Estimated by a model fitted to DFT

Task: estimate the ML-estimated r2SCAN+rVV10 result for hexagonal LaZn5 (11-21) on a CaCu5-type YCo5 (10-10) substrate.
Answer: work of separation 3.4 J/m²

Q: What does ML-estimated r2SCAN+rVV10 give for Fm-3m Pb(111) on P4/mmm FePd(001)?
A: The work of separation is 2.3 J/m².

Task: estimate the ML-estimated r2SCAN+rVV10 result for Pnma ZrGe(001) on P63/mmc Ti2GaN(0001).
Answer: work of separation 3.8 J/m²

Task: estimate the ML-estimated r2SCAN+rVV10 result for tetragonal MoSi2 (101) on a cubic HoTe (100) substrate.
Answer: work of separation 1.8 J/m²

Q: What does ML-estimated r2SCAN+rVV10 give for body-centered tetragonal In (101) on an orthorhombic Pd3Te2 (010) substrate?
A: The work of separation is 1.7 J/m².

Q: What does ML-estimated r2SCAN+rVV10 give for orthorhombic SrCaSi (001) on a trigonal SrMg2Sb2 (0001) substrate?
A: The work of separation is 1.3 J/m².

Task: estimate the ML-estimated r2SCAN+rVV10 result for Pm-3m NbIr3(100) on P4/nmm SnO(001) (remark: this method failed a lab check: work of separation).
Answer: work of separation 2.4 J/m²

Q: What does ML-estimated r2SCAN+rVV10 give for Sc(0001) on MoN(0001) (δ-MoN structure) (remark: this method has passed no lab check, and failed one on pairs that react)?
A: The work of separation is 5.3 J/m².

Q: What does ML-estimated r2SCAN+rVV10 give for cubic ScNiSb (110) on a hexagonal SrCuAs (10-10) substrate?
A: The work of separation is 1.4 J/m².

Q: What does ML-estimated r2SCAN+rVV10 give for α-Ga (100) on an orthorhombic TiGe2 (010) substrate?
A: The work of separation is 1.7 J/m².

Q: What does ML-estimated r2SCAN+rVV10 give for Heusler Co2MnGe (111) on a hexagonal Ti (0001) substrate?
A: The work of separation is 5.3 J/m².

Task: estimate the ML-estimated r2SCAN+rVV10 result for D0a TaNi3 (010) on a tetragonal Ni3P (110) substrate.
Answer: work of separation 4.3 J/m²

Q: What does ML-estimated r2SCAN+rVV10 give for Pm-3m PaIr3(100) on P-3m1 La2O2S(01-11) (remark: this method failed a lab check: work of separation)?
A: The work of separation is 1.9 J/m².

Task: estimate the ML-estimated r2SCAN+rVV10 result for bcc Na (110) on a monoclinic HfZrO4 (001) [ferroelectric hafnia (100)] substrate (remark: this method failed a lab check: work of separation).
Answer: work of separation 1 J/m²

Task: estimate the ML-estimated r2SCAN+rVV10 result for Hf (0001) on FeB-structured TiSi (210) (remark: this method has passed no lab check, and failed one on pairs that react).
Answer: work of separation 3.5 J/m²

Q: What does ML-estimated r2SCAN+rVV10 give for hexagonal TiSe (10-10) on a monoclinic Pt3Si (110) substrate?
A: The work of separation is 2.1 J/m².

Q: What does ML-estimated r2SCAN+rVV10 give for hexagonal TaS2 (0001) on a tetragonal Ta2Si (101) substrate?
A: The work of separation is 1.9 J/m².

Q: What does ML-estimated r2SCAN+rVV10 give for cubic Fe (110) on an orthorhombic AgCu2PS4 (110) substrate (remark: this method failed a lab check: work of separation)?
A: The work of separation is 2.2 J/m².

Task: estimate the ML-estimated r2SCAN+rVV10 result for cubic VN (100) on a hexagonal AuSn (10-10) substrate.
Answer: work of separation 0.9 J/m²

Q: What does ML-estimated r2SCAN+rVV10 give for Cu3Au(111) on TiAl-ended Ti3AlN(001) (antiperovskite structure) (remark: this method has passed no lab check, and failed one on pairs that react)?
A: The work of separation is 3 J/m².

Task: estimate the ML-estimated r2SCAN+rVV10 result for Re (0001) on niobium monoxide-structured NbO (110) (remark: this method has passed no lab check, and failed one on pairs that react).
Answer: work of separation 3.6 J/m²

Q: What does ML-estimated r2SCAN+rVV10 give for Ca (111) on Mg-terminated aluminium diboride-structured MgB2 (0001) (remark: this method has passed no lab check, and failed one on pairs that react)?
A: The work of separation is 1.3 J/m².

Task: estimate the ML-estimated r2SCAN+rVV10 result for hexagonal Mg (0001) on a hexagonal NbB2 (0001) substrate.
Answer: work of separation 3.4 J/m²

Q: What does ML-estimated r2SCAN+rVV10 give for trigonal La2O3 (0001) on a cubic BAs (111)B substrate?
A: The work of separation is 1.3 J/m².

Task: estimate the ML-estimated r2SCAN+rVV10 result for fcc Pt (100) on a SiC (110) (F-43m) substrate (remark: this method failed a lab check: work of separation).
Answer: work of separation 4.1 J/m²

Task: estimate the ML-estimated r2SCAN+rVV10 result for hexagonal CrSb (10-10) on a fcc Al (110) substrate.
Answer: work of separation 1.7 J/m²

Q: What does ML-estimated r2SCAN+rVV10 give for fcc Co (110) on an orthorhombic Mo2C (101) substrate?
A: The work of separation is 4.8 J/m².

Q: What does ML-estimated r2SCAN+rVV10 give for D03 LaMg3 (100) on a cubic HfC (100) substrate?
A: The work of separation is 2.2 J/m².

Task: estimate the ML-estimated r2SCAN+rVV10 result for hexagonal TaSi2 (0001) on a fcc Pt (111) substrate.
Answer: work of separation 5.4 J/m²

Task: estimate the ML-estimated r2SCAN+rVV10 result for Fd-3m Ti2C(111) on I4/mmm Ca4P2O(001) (remark: this method failed a lab check: work of separation).
Answer: work of separation 1.5 J/m²

Q: What does ML-estimated r2SCAN+rVV10 give for hexagonal WB2 (0001) on a cubic MgPd (111) substrate?
A: The work of separation is 3.4 J/m².

Task: estimate the ML-estimated r2SCAN+rVV10 result for tetragonal NbPd3 (101) on a tetragonal Co2B (110) substrate.
Answer: work of separation 5.8 J/m²